The numbers that follow are not calculations or measurements: all are machine-learned estimates of what the specified method would give. Some random noise has been added.

The ML-estimated HSE06 Eb for neutral defects (> 0 is attractive) for the (Znᵢ + Hf_Al) complex in alpha-Al₂O₃ is -0.8 eV.
The ML-estimated HSE06 number for the binding energy (positive if they attract) (between neutral defects) of the Fe_{Sr}–Ag_{Sr} center in tetragonal strontium titanium trioxide is about 2.41 eV.
The binding energy (neutral pair from neutral constituents, positive means attraction) obtained with ML-estimated HSE06 for Ni on the Mo site complexed with the Pd interstitial in 2H-MoS₂ is 1.1 eV.
Going by ML-estimated HSE06, the pair binding energy (neutral charge states, negative if unbound) for a defect pair in monolayer MoS$_2$ with a vacancy left by a missing Mo atom next to one Ti atom adsorbed on the sheet should be 7.2 eV.
